Tb₄HfAl₁₅ in R3̄m, #166 by ML-r2SCAN meta-GGA => bulk modulus B0 88 GPa
TiPd2Au3 in P21/m by ML-r2SCAN meta-GGA => ΔEf -0.4 eV atom⁻¹